crystal & space group & method & estimated band gap [eV] \\
\hline
CoNiSbPd₂Pt₁₀ & C2/m, #12 & ML-LDA & 0.00 \\
Ni₆TlBO₂ & Fm3̄m, #225 & ML-r2SCAN & 0.00 \\
Ac₂LiPd & C2/m, #12 & ML-r2SCAN & 0.00 \\
Nb₃AsSe₃ & P6₃/m, #176 & ML-r2SCAN & 0.00 \\